Q: What does ML-DFT-r2SCAN give for a monoclinic Sc$_{2}$MnSn$_{2}$(20$\bar{1}$) slab in No. 12?
A: The γ$_{surf}$ is 0.8 J m⁻².

Q: What does ML-DFT-r2SCAN give for an orthorhombic Lu$_{2}$Hf$_{4}$Ga$_{3}$N$_{3}$(110) slab in No. 63?
A: The γ$_{surf}$ is 1.8 J m⁻².

Task: estimate the ML-DFT-r2SCAN result for the (2-1-12) surface of Mg6N in P-31m.
Answer: γ$_{surf}$ 0.8 J m⁻²

Q: What does ML-DFT-r2SCAN give for a tetragonal Ba$_{2}$NiBiN(111) slab in No. 123?
A: The γ$_{surf}$ is 0.6 J m⁻².